Output of a DFT surrogate (not first-principles results):

[ML-DFT (r2SCAN)] monoclinic Y3Ir3Si in C2/m: resistivity at 300 K = 76 μΩ cm
[ML-r²SCAN+U, with HSE06's ε∞] triclinic CaTi2MnF12 in P-1: static permittivity = 7.3
[ML-DFT (r2SCAN)] monoclinic RaZnP4O12 in C2/c: bulk modulus = 49.4 GPa
[ML-HSE06 with spin–orbit coupling] GaAs1−xSbx (x = 0.9375)/AlxGa1−xSb (x = 0.375) heterostructure on a (001) In0.8125Al0.1875P substrate (remark: this method failed a lab check): hole barrier from the first layer into the second = 0.13 eV
[ML-r²SCAN with hybrid band edges] a-Ra0.6Si0.4O1.2N0.13 on a monolayer WS2 substrate (remark: a learned potential made the glass; this method failed a lab check): electron barrier = 2.69 eV
[ML-DFT (r2SCAN)] Tl2YNpO6 in Fm-3m, at 300 K: isotopically pure lattice thermal conductivity = 2.16 W/(m K)
[ML-r²SCAN+rVV10] bilayer LaBr2 (remark: this method failed a lab check): work of separation = 0.201 J/m²
[ML-r²SCAN with HSE06's shift] non-crystalline Se52Ge22Sb18Hf8 (remark: a learned potential made the glass; this method failed a lab check): estimated Tauc gap = 1.21 eV
[ML-DFT (r2SCAN)] tetragonal Sc4MgPt5 in P4/mmm, V_Mg⁰, Mg-rich regime: defect formation energy = 2.03 eV
[ML-r²SCAN on a learned potential's paths] orthorhombic ScMgNi2 in Amm2, Ni vacancy (V_Ni) diffusion, path: the easiest: migration barrier = 0.63 eV
[ML-r²SCAN+rVV10] 2L-Ca2CoO2I2 (remark: this method failed a lab check): work of separation = 0.265 J/m²
[ML-DD-RSH-CAM] rhombohedral Ba6CaHf(BO3)6 in R-3, V_O (remark: further charges may be stable): transition level above valence band (0/-1) = 7.28 eV
[ML-DFT (r2SCAN)] Ta2NbNiPt2 in Pmma: energy of formation = -0.54 eV per atom
[ML-r²SCAN+rVV10] hexagonal Nb3MoS6 (11-22) surface in P6_322: surface energy = 1.52 J/m²
[ML-r²SCAN+rVV10] trigonal Rb3HI2 in P-3m1: hole mass = 8.4 m_e
[ML-r²SCAN+U+rVV10] KNaRe2O8 in P32, (10-10) surface: ionization potential = 7.92 eV
[an ML model of a learned potential] non-crystalline Y0.51Si0.29Ta0.2O1.68N0.11: density = 5.15 g/cm³
[ML-DFT (r2SCAN)] cubic LaMg16Ge12 in I-43m: plasma frequency = 2.23 eV
[ML-r²SCAN+rVV10 with HSE06 band edges] hexagonal Re(10-10)/orthorhombic PdS2(001) interface (remark: this method failed a lab check): electron barrier = 0.46 eV
[ML-DFT (r2SCAN)] a-HfSiO4 with a crystalline Ta3ZrN4 overlayer, interfacial oxygen 2 nm⁻² (remark: a learned potential made the glass): unrelaxed work of separation = 1.17 J/m²
[ML-DFT (r2SCAN)] orthorhombic K3CoSn4 in Pmmn: hole mass = 0.99 m_e
[ML-DFT (r2SCAN)] LiZn6GaO8 in Fm-3m, (100) surface: surface energy = 0.88 J/m²
[ML-DFT (r2SCAN)] a-SiO2/a-HfO2 (oxide layer: 50% Ge + 50% Nb) (remark: a learned potential made the glass; this method failed a lab check; the HfO2 is largely crystalline): threshold shift = -0.155 V
[ML-r²SCAN with HSE06 band edges] cubic VRuSb in F-43m, Ge_Sb (remark: further charges may be stable): transition level above valence band (0/-1) = 0.00 eV
[ML-r²SCAN with HSE06 band edges] TiRu deposited on GaN(0001) (remark: this method failed a lab check): electron barrier = 0.49 eV
[ML-DFT (r2SCAN)] tetragonal Hg2IF3 in P42_12: hole mass = 2.07 m_e
[ML-r²SCAN, quasi-harmonic to first order] tetragonal HfNi5Ge in P4/mmm: mean linear thermal expansion at 300 K by r2SCAN = 10.5 10⁻⁶/K
[ML-r²SCAN+rVV10] cubic SrTiO3(100) covered by tetragonal Ca2ZnN2(001) (remark: this method failed a lab check): work of separation = 2.28 J/m²
[ML-r²SCAN+rVV10] non-crystalline Nb2O5-GeO2-TiO2-SiO2 (33.5 mol% TiO2, 24.2 mol% Nb2O5 and 8.7 mol% SiO2, balance GeO2) (remark: a learned potential made the glass): density = 3.91 g/cm³
[ML-DFT (r2SCAN)] Ta2Pt in Cmcm: shear modulus = 89 GPa
[ML-r²SCAN+rVV10] amorphous Si76Ti24 oxynitride with 48% N (remark: a learned potential made the glass): formation energy = -2.05 eV/atom
[ML-DFT (r2SCAN)] Fr2Al2Sb2O7 in P-3m1: bulk modulus = 42.8 GPa